| compound | symmetry | case | method | specific surface energy [J/m2] |
|---|---|---|---|---|
| SbTeAs<sub>3</sub>Se<sub>3</sub>S<sub>2</sub> | P2<sub>1</sub>/m, #11 | (10-2) facet | ML-r²SCAN+rVV10 | 0.2 |
| Mg<sub>3</sub>MoN<sub>4</sub> | Fmm2, #42 | (001) facet | ML-r2SCAN meta-GGA | 1.2 |
| YPt<sub>5</sub>P | P4/mmm, #123 | (111) facet | ML-r2SCAN meta-GGA | 1.5 |
| Sr<sub>8</sub>Hf<sub>7</sub>MoO<sub>24</sub> | C2/c, #15 | (011) facet | ML-r2SCAN meta-GGA | 1.4 |
| Rb<sub>2</sub>ScUSe<sub>4</sub> | P2/m, #10 | (23-1) facet | ML-r²SCAN+rVV10 | 0.5 |
| ordered K<sub>0.5</sub>Rb<sub>0.5</sub>MoO<sub>2</sub>F<sub>3</sub> | P1, #1 | (001) facet | ML-r2SCAN meta-GGA | 0.1 |
| Ti<sub>2</sub>Te<sub>3</sub> | P-1, #2 | (11-1) facet | ML-r2SCAN meta-GGA | 0.3 |
| RhPdAl4 | Amm2 | (011) surface | ML-r2SCAN meta-GGA | 1.5 |
| MnIrBr6 | C2/m | (10-1) surface plane | ML-r²SCAN+D4 | 0.1 |
| ErSeF | Cmcm, #63 | (010) facet | ML-r2SCAN meta-GGA | 0.4 |
| CaTi4Sb2 | R3 | (02-21) surface | ML-r2SCAN meta-GGA | 1.1 |
| ordered Sc<sub>2</sub>Se<sub>0.5</sub>S<sub>2.5</sub> | C2/m, #12 | (023) facet | ML-r²SCAN+rVV10 | 0.6 |
| RhZn<sub>2</sub>Ge<sub>2</sub> | C2/m, #12 | (100) facet | ML-r2SCAN meta-GGA | 0.7 |
| Sc<sub>3</sub>Hf<sub>3</sub>BeGe<sub>2</sub> | P-62m, #189 | (10-10) facet | ML-r2SCAN meta-GGA | 1.6 |
| YZnGa<sub>2</sub>Al | I-4m2, #119 | (101) facet | ML-r2SCAN meta-GGA | 1.1 |
| MnTc<sub>6</sub>Co | R-3m, #166 | (10-10) facet | ML-r2SCAN meta-GGA | 2.7 |
| LuSi4Ta8 | I4/mmm | (310) surface | ML-r2SCAN meta-GGA | 2.5 |
| Ti<sub>4</sub>SiC<sub>3</sub> | Cmce, #64 | (131) facet | ML-r2SCAN meta-GGA | 2.3 |
| TiV<sub>2</sub>Rh<sub>9</sub> | P4/mmm, #123 | (001) facet | ML-r2SCAN meta-GGA | 2.7 |
| AgMg<sub>3</sub>Ru<sub>4</sub>Te<sub>12</sub> | Im-3, #204 | (100) facet | ML-r2SCAN meta-GGA | 0.6 |
| Pd7Pt4Cu | P-3m1 | (20-21) surface | ML-r2SCAN meta-GGA | 1.7 |
| CuIrTe<sub>2</sub> | P-3m1, #164 | (10-12) facet | ML-r2SCAN meta-GGA | 0.5 |
| Sr<sub>2</sub>Pd<sub>4</sub>Ge<sub>3</sub> | Cmce, #64 | (111) facet | ML-r2SCAN meta-GGA | 0.9 |
| Na<sub>2</sub>MgCl<sub>4</sub> | Pbam, #55 | (010) facet | ML-r²SCAN+rVV10 | 0.3 |
| Mg<sub>3</sub>B<sub>6</sub>C<sub>8</sub> | P2<sub>1</sub>, #4 | (100) facet | ML-r2SCAN meta-GGA | 1.3 |
| Co<sub>2</sub>PtTe<sub>4</sub> | Fd-3m, #227 | (110) facet | ML-r2SCAN meta-GGA | 0.7 |
| InHf<sub>4</sub>S<sub>8</sub> | R-3m, #166 | (10-11) facet | ML-r2SCAN meta-GGA | 0.4 |
| La5Hf | Cmcm | (131) surface | ML-DFT-LDA | 0.9 |
| YGa<sub>2</sub>Pb | P6<sub>3</sub>/mmc, #194 | (10-12) facet | ML-r2SCAN meta-GGA | 0.7 |
| NaLi<sub>2</sub>Y<sub>3</sub>F<sub>12</sub> | P3, #143 | (0001) facet | ML-r2SCAN meta-GGA | 0.6 |
| Ta<sub>4</sub>Fe<sub>3</sub>Co | R-3m, #166 | (02-21) facet | ML-r2SCAN meta-GGA | 2.9 |
| NiSr6Sn | R-3m | (01-18) surface | ML-r²SCAN+rVV10 | 0.5 |